Ti<sub>8</sub>C<sub>4</sub>O<sub>3</sub> (C2/m) was studied in ML-r²SCAN, where its lowest volume plasmon energy E<sub>p</sub> equals 13.5 eV.
Within ML-r²SCAN, InMg<sub>2</sub>Ca<sub>6</sub> (P-3m1) is found to have a lowest volume plasmon energy E<sub>p</sub> of 9.7 eV.
AcCeSbO<sub>2</sub> (I4mm) was studied in ML-r²SCAN, where its lowest volume plasmon energy E<sub>p</sub> equals 5.4 eV.
Within ML-r²SCAN, Pt<sub>3</sub>Y<sub>2</sub>Si (Pmc2<sub>1</sub>) is found to have a lowest volume plasmon energy E<sub>p</sub> of 14.2 eV.
Pd<sub>2</sub>PtSe<sub>6</sub> (P-31m) was studied in ML-r²SCAN+rVV10, where its lowest volume plasmon energy E<sub>p</sub> equals 20.9 eV.
Within ML-r²SCAN, OCu<sub>3</sub> (Cmcm) is found to have a lowest volume plasmon energy E<sub>p</sub> of 9.0 eV.
Within ML-r²SCAN, IrCu<sub>4</sub>CoHf<sub>4</sub> (Fmmm) is found to have a lowest volume plasmon energy E<sub>p</sub> of 15.6 eV.
Within ML-r²SCAN, Pt<sub>4</sub>Y<sub>2</sub>Ca<sub>3</sub> (P2<sub>1</sub>/c) is found to have a lowest volume plasmon energy E<sub>p</sub> of 10.8 eV.